Estimates, from a fitted model

# ML-estimated lattice constant [Å]; ML-estimated Young's modulus [GPa]; ML-estimated room-temperature thermal conductivity [W/(cm K)]; ML-estimated highest phonon frequency [meV]
NdZrGe (P4/nmm, No. 129) 4.18, 110, 0.071, 27
SrV2P2O (P4/mmm, No. 123) 3.92, 150, 0.042, 65
LiSn4Pd (I4/mcm, No. 140) 7.0, 74, 0.22, 29
La3NiAlSe7 (P6_3, No. 173) 10.6, 69, 0.009, 43
SrFeGeF (P3m1) 4.03, 90, 0.032, 41
GdPd3S4 (Pm-3n) 6.5, 80, 0.049, 46
Li0.56Na0.8Ni0.79N (P6/mmm) 3.78, 80, 0.064, 110
ErCr2SiGe (I4/mmm, No. 139) 4.09, 160, 0.074, 47
V0.1W0.9 (Im-3m, No. 229) 6.09, 380, 1.2, 34
BaFe1.25Mn0.75Al9 (P6/mmm) 9.0, 120, 0.052, 50
Ce0.1Ho1.9CuO4 (I4/mmm) 3.86, 190, 0.045, 76
Cr3Fe3C (Fd-3m, No. 227) 11.0, 280, 0.042, 79
Ca3Dy2O5H2 (I4/mmm) 3.94, 140, 0.032, 150
Ti2SN2 (P6_3/mmc, No. 194) 3.46, 220, 0.09, 81
Eu2TeSi2O7 (P-42_1m, No. 113) 8.9, 120, 0.035, 110
LiTi2 (I4/mmm) 3.13, 72, 0.19, 42
Na2Cd3SnAs4 (P-3m1, No. 164) 4.45, 51, 0.014, 26
V3Co0.2Ir0.8 (Pm-3n, No. 223) 4.97, 300, 0.23, 44
Co0.96Fe1.04CrGa (F-43m, No. 216) 5.71, 200, 0.066, 32
CeInPt5 (R-3) 5.05, 170, 0.14, 26
Cr2FeRu (Pm-3m, No. 221) 3.43, 230, 0.15, 33
Mg2Al3Te2 (R-3m, No. 166) 5.11, 58, 0.041, 46
Ti0.15Zr5.8Cr0.85Te2.2 (P-62m) 8.3, 150, 0.047, 31
Ba4TiRu3O12 (R-3m, No. 166) 5.59, 130, 0.014, 91